Surrogate-model predictions

* WSi$_{2}$(001) on top of HfSiS(001): ML-predicted r2SCAN+rVV10 work of separation W$_{sep}$ 0.87 J/m2
* Pnma Sb2Se3(101) on P4/nmm BaZrN2(001): ML-predicted r2SCAN+rVV10 work of separation W$_{sep}$ 0.55 J/m2
* YCo$_{5}$(0001) on top of AuSn(0001): ML-predicted r2SCAN+rVV10 work of separation W$_{sep}$ 3.12 J/m2
* Pb(111) coating on C40-type VSi$_{2}$(0001): ML-predicted r2SCAN+rVV10 (remark: this method has passed no lab check, and failed one on pairs that react) work of separation W$_{sep}$ 1.42 J/m2
* C2/m NbSb2(10-1) on Fm-3m LaBi(100): ML-predicted r2SCAN+rVV10 work of separation W$_{sep}$ 0.8 J/m2
* Th(110) on top of LaPb$_{3}$(110): ML-predicted r2SCAN+rVV10 work of separation W$_{sep}$ 2.43 J/m2
* ScPt$_{3}$(100) on top of tetragonal ZrO$_{2}$(001): ML-predicted r2SCAN+rVV10 (remark: this method failed a lab check: work of separation) work of separation W$_{sep}$ 1.99 J/m2
* P41212 Ti5Si4(001) on Pm-3n V3Sn(100): ML-predicted r2SCAN+rVV10 work of separation W$_{sep}$ 4.41 J/m2